Surrogate-model predictions

1. beta-Ga2O3 (C2/m), hydrogen interstitial beside silicon in place of one oxygen atom: ML-estimated HSE06 fixed-charge binding energy (q = +5) -1.1 eV
2. h-BN (P63/mmc), C-on-N substitution and substitutional Mg on the B site on neighbouring sites: ML-predicted HSE06 (remark: shallow levels aren't counted) transition level for +2/+1 relative to the VBM 0.45 eV
3. zinc-blende InP (F-43m), one Lu atom in place of a host In atom immediately neighbouring substitutional Mg on the In site: estimated HSE06 defect-pair binding energy for Lu_In(0) + Mg_In(-1) → Lu_In–Mg_In(-1) 0 eV
4. zinc-blende GaAs (F-43m), first-neighbour pair formed by an extra F atom between lattice sites and Cu on the Ga sublattice: ML-HSE06 charge-neutral pair binding energy 0.73 eV
5. rutile SnO2, 1NN complex of one In atom in place of a host Sn atom with the Mn interstitial: ML-HSE06 (remark: shallow levels aren't counted) thermodynamic charge transition level (+3/+2) from the valence band 1.04 eV
6. baddeleyite-type HfO2, Mn_Hf-Si_Hf pair: estimated HSE06 (remark: shallow levels aren't counted) thermodynamic charge transition level (+1/0) from the valence band 1.19 eV
7. m-O2Zr, Mg substituting for Zr next to vanadium in an interstitial position: estimated HSE06 (remark: shallow levels aren't counted) charge-state transition level (-1/0) referenced to the VBM 3.75 eV
8. crystalline InGaZnO4, with Ga and Zn ordered in rows, Ge_Ga substitutional defect paired with Zn at a site normally held by In at nearest-neighbour distance: surrogate HSE06 binding energy for Ge_Ga(+1) + Zn_In(-1) → Ge_Ga–Zn_In(0) 0.37 eV